Predictions of a model fitted to DFT for possibly hypothetical materials (not first-principles results).

Crystal, Space group, Theory, Spectral reflectance R(λ) at 633 nm [%]
PtGeMo₂, Fm3̄m, ML-r²SCAN, 59
CuCo₃Sr₄, Pmm2, ML-r²SCAN, 47
RhPtNb₂, Fm3̄m, ML-r²SCAN, 64
LiMg6Rh2, P42/mnm, ML-r²SCAN, 58
Ge₅Al, I4/mcm, ML-r²SCAN, 46
Nb3Rh3Mn2, Pmm2, ML-r²SCAN, 60
Pt₄SnSr₂Si₃, P4̄m2, ML-r²SCAN, 64
PdBaSm, P6̄2m, ML-r²SCAN, 55
CuNi₄Y, Cmmm, ML-r²SCAN, 64
Zn₄Pd₅Mn, P4/mmm, ML-r²SCAN, 61
Zr₃SiC₂, P6₃/mmc, ML-r²SCAN, 54
Pd₅PtTa, P4/mmm, ML-r²SCAN, 60
Ag₃RhFe₄, Pmmm, ML-r²SCAN, 61
Ti₅Si₂Ca₂, Cmce, ML-r²SCAN, 51
IrNi₂Sc₄, I4/mmm, ML-r²SCAN, 47
Ti₅WZn₄, P4/mmm, ML-r²SCAN, 55